# A fitted model's guesses for real and hypothetical materials (not calculations)

ML-r²SCAN+rVV10 with HSE06 band edges run on TiSi₂(010) [Cmcm] on rhombohedral ZrCl₂(0001) (remark: this method failed a lab check) finished: n-SBH = 0.7 eV